Machine-learning estimates, not calculations

| compound | case | method | remark | (-1/-2) defect level above the top of the valence band [eV] |
|---|---|---|---|---|
| alpha-Al2O3 | interstitial vanadium neighboring I on the O site | surrogate DFT-HSE06 | shallow levels aren't counted | 7.75 |